Output of a DFT surrogate for materials that may not exist (not calculations):

We ran ML-r2SCAN+rVV10 with HSE06 band edges on the PbF₂(110) (fluorite structure)–Ag(111) interface and found that its electron barrier is 2.47 eV.
We ran ML-r2SCAN+rVV10 on single-layer WSe₂ on a TaS₂ electrode and found that its unrelaxed work of separation is 0.35 J/m².
We ran ML-r2SCAN meta-GGA on hafnium lutetium magnesium oxynitride glass (Lu/(Hf+Lu+Mg) = 0.16, Mg/(Hf+Lu+Mg) = 0.1, N/(N+O) = 0.5) (remark: a learned potential made the glass) and found that its static dielectric constant is 22.7.
We ran ML-r2SCAN+rVV10 on monolayer h-BN on Pt(100) and found that its unrelaxed work of separation is 0.52 J/m².
When AgSe (Pbca) is calculated with ML-r2SCAN meta-GGA (remark: without LO-TO splitting), the top optical phonon is 217 cm-1.
When a lithium dopant on a strontium site in triclinic Sr₄Hf₃SnO₁₂ (P-1, #2) is calculated with ML-r2SCAN with HSE06 band edges (remark: further charges may be stable), the transition level above valence band (0/-1) is 0.98 eV.
We ran ML-r2SCAN meta-GGA on amorphous SiO₂/HfO₂ with a mixed-oxide dipole layer (50% Dy, 50% Sn) (remark: a learned potential made the glass; this method failed a lab check; the HfO2 is largely crystalline) and found that its threshold shift is -0.201 V.
When cubic Nb₂VIr(311) surface (Fm-3m, #225) is calculated with an ML model of the study of adsorption in HSE06+D4 (starting from r2SCAN's structures), the adsorption energy of H by HSE06+D4 is -1.21 eV.
When TiRu in contact with ZnO(0001) is calculated with ML-r2SCAN meta-GGA, the interface energy is -0.79 J/m².
When monoclinic Al₃AgRhF₁₇ (C2, #5) is calculated with ML-r2SCAN meta-GGA, the electronic permittivity is 3.16.
We ran ML-r2SCAN meta-GGA on trigonal Ni₂₇B₁₄Ge₁₀ (P-3, #147) and found that its estimated band gap is 0.00 eV.
When the (201) surface of CuZnBeGaS4 (P2221) is calculated with ML-r2SCAN+rVV10, the ionization energy is 5.51 eV.
We ran ML-r2SCAN+rVV10 with HSE06 band edges on the YF₃(111) (β-YF3 structure)–K(110) interface and found that its electron barrier is 2.27 eV.
When amorphous Si52Al27Y21 oxynitride with 23% N is calculated with an ML model of a learned potential, the density is 3.29 g/cm³.
When tetragonal Pb₂ThO₄ (P4₂/mbc, #135) is calculated with ML-HSE06 hybrid DFT, the estimated band gap is 3.27 eV.
We ran ML-r2SCAN meta-GGA on rhombohedral Co₂Mn₃Rh₄B₆ (R-3m, #166) and found that its energy of formation is -0.34 eV/atom.
We ran ML-r2SCAN meta-GGA on tetragonal Y₅MgAu₄ (P4/mmm, #123) and found that its energy of formation is -0.74 eV/atom.
We ran ML-r2SCAN+rVV10 with HSE06 band edges on the rhombohedral PdCoO₂(01-12)/orthorhombic LaYO₃(100) interface (remark: this method failed a lab check) and found that its electron barrier is 3.94 eV.
We ran ML-r2SCAN meta-GGA on monoclinic NaCuSi₄GeS₁₁ (C2, #5) and found that its shear modulus is 16.5 GPa.
We ran ML-HSE06 hybrid DFT on a phosphorus vacancy defect in monoclinic Sr₆Ge₃As₂P₁₅ (P2₁/c, #14) (remark: further charges may be stable) and found that its transition level above valence band (0/-1) is 1.01 eV.
When Ti₀.₆₁Si₀.₃Al₀.₀₉O₁.₉₆ glass is calculated with ML-r2SCAN+rVV10 (remark: a learned potential made the glass), the density is 3.22 g/cm³.
We ran ML-r2SCAN meta-GGA on cubic TlPtAl₂ (Fm-3m, #225) and found that its phonon-limited resistivity at 300 K is 14.1 μΩ cm.
We ran ML-r2SCAN+rVV10 on amorphous Sn40Zn33Ga27 oxide (remark: a learned potential made the glass) and found that its formation energy is -1.77 eV/atom.
We ran ML-r2SCAN with HSE06 band edges on NbNi₃ in contact with InGaP₂(001) (remark: this method failed a lab check) and found that its electron barrier is 0.83 eV.
We ran ML-r2SCAN meta-GGA on amorphous La53Ti35Si12 oxide (remark: a learned potential made the glass) and found that its static dielectric constant is 21.6.
When trigonal CuMn₂ScO₄ (P-3m1, #164) is calculated with ML-r2SCAN+U, the estimated band gap is 2.10 eV.
We ran ML-r2SCAN+U and HSE06 on monoclinic Cs₁₂Cu₅V₆O₂₄ (C2/m, #12) and found that its static permittivity is 8.2.
When hexagonal RbZr₃Au₂ (P6/mmm, #191) is calculated with ML-r2SCAN meta-GGA, the phonon-limited resistivity at 300 K is 66 μΩ cm.
When tetragonal AcAl₇In₈N₁₆ (I-4m2, #119) is calculated with ML-HSE06 with spin-orbit coupling where it matters, averaged at 300 K, over all directions, the mean hole mass in HSE06 is 1.54 mₑ.
We ran ML-r2SCAN meta-GGA on monoclinic RhZn₂Ge₂(131) surface (C2/m, #12) and found that its work function is 4.51 eV.
We ran an ML model of the study of adsorption in HSE06 (starting from r2SCAN+rVV10's structures) on orthorhombic Ti₆AgIn₅(131) surface (Cmmm, #65) and found that its adsorption energy of CO by HSE06 is -2.38 eV.
When the Si/In₀.₆₂₅Al₀.₁₈₇₅Ga₀.₁₈₇₅As heterojunction, strained to InP (001) is calculated with ML-HSE06 + spin-orbit coupling (remark: this method failed a lab check), the hole barrier from the first layer into the second is 0.11 eV.